Estimates, from a fitted model

For each compound: ML-estimated band gap energy [electron-volts]; ML-estimated melting point [K]; ML-estimated Debye temperature Θ_D [K]
CsBiZnSe3: 1.4, 1019, 147
Sr9BaP6SO24: 4.8, 1727, 420
PbBiO(PO4): 3.6, 1226, 265
Rb2AgBiBr5.75Cl0.25: 2.2, 770, 139
Lu4AlSbS9: 2.1, 1539, 262
Na4RuO4: 1.1, 1135, 372
Cs2SnBr3.69Cl2.31: 3.5, 790, 119
CsYbCd0.85Be0.15Se3: 2.1, 1338, 153
SrCuSe2: 1.0, 1197, 225
Li3CaMnSb3: 0.44, 1130, 246
K1.67Na0.33MgC2O6: 6.5, 1035, 453
AlAs0.59Sb0.41: 1.7, 1530, 342
Li6Zr3Zn5Te12S2: 1.2, 1165, 198
NdFeTeSe: 0.52, 1491, 212
TeSe2 (C2): 1.2, 627, 158
Mn0.5Ge0.5C2S2O2: 3.4, 676, 241